Machine-learning estimates for real and hypothetical materials (not first-principles results):

ML-DFT-HSE06 run on RbLuO2 (R-3m) finished: reflectance below the gap = 0.09
ML-DFT-r2SCAN run on TaCo₃Ni₄ (I4/mmm, no. 139) finished: reflectance (450 nm) = 61 %
ML-DFT-r2SCAN run on MgNbNi₆ (P4/mmm, no. 123) finished: density = 8.3 g/cm³
ML-DFT-r2SCAN run on Sr2MgPt7P3 (I-4m2) finished: colour CIELAB (L*) = 78
ML-r²SCAN+rVV10 run on MgZnBe2S4 (C2/m) finished: density = 2.8 g/cm³
ML-r²SCAN+SOC run on C₉H₇IS₂O (P1̄, no. 2) finished: valence spin splitting = 0.0 meV
ML-DFT-r2SCAN run on Ba₂ScTaO₆ (P2₁/c, no. 14), (010) facet finished: filled surface states above valence top = 0.37 eV
ML-r²SCAN+U run on GaIrO₃ (Pnma, no. 62) finished: largest atomic moment = 0.7 μB
ML-DFT-r2SCAN run on LiNdTi₂O₆ (Pmc2₁, no. 26) finished: electronic polarisability = 16 Å³ per formula unit
ML-DFT-r2SCAN run on PrOsPO (P4/nmm, no. 129) finished: lowest plasmon = 16 eV
ML-r²SCAN+U run on Hf₃As₂O₁₁ (C2/c, no. 15) finished: density = 7.5 g/cm³
ML-r²SCAN+rVV10 run on tin monosulfide (SnS) (Pnma, no. 62) finished: vibrational free energy (1000 K) = -446 meV/atom
ML-r²SCANh, of the electrons alone, at long wavelengths run on BaBe₃Hf₄O₁₂ (P1, no. 1) finished: refractive index = 1.9
ML-r²SCAN+rVV10 shifted to the HSE06 gap run on Rb₂NaGaSb₂ (Ibam, no. 72) finished: refractive index at 589 nm (along c) = 3.7
ML-r²SCAN with HSE06 band edges run on melilite-type Ba₂MgGe₂O₇, Sb replacing Ge (remark: further charges may be stable) finished: transition level below conduction band (0/-1) = 1.6 eV
ML-DFT-r2SCAN run on Lu₄Th₃O₁₂ (P1̄, no. 2) finished: strongest infrared line = 270 cm-1